Estimates, from a fitted model

For each compound: ML-estimated θ_D [K]; ML-estimated melting point [kelvin]
Ta₀.₅₆Zr₀.₄₄: 180 2069
NdSnLi (No. 62): 278 1534
InNi2Eu2: 205 1100
LaCu₀.₉₅₀₆Ag₀.₀₁₉₄Sb₂: 234 1433
Sc₇Se₈: 336 2189
Zr₂.₈₅Ni₂In₀.₁₅: 282 1495
Eu₂CdSn₂: 190 1223
Al₀.₁₅V₀.₈₅: 450 1700
Ti₂AlC₀.₅₄P₀.₄₆: 672 2258
CeTa2Si2C: 347 2270
Au₀.₁Pd₀.₉Te₂: 207 989
Sr₂YTiO₆: 497 2572
ScBiSeSO: 229 1386
YTa₂Pd₂C: 265 1978
Pr(Sb₃As)₄: 215 874
Ag₀.₂Cl₂.₈₇Zr₀.₈: 181 713